(0001)-oriented Ti₂N surface (R3̄m)
functional: ML-DFT-r2SCAN
NH₃ adsorption energy (r2SCAN): -1.63 eV

Rb₂TlO₂F (P3̄m1)
functional: ML-DFT-r2SCAN
predicted VBM–CBM gap: 1.46 eV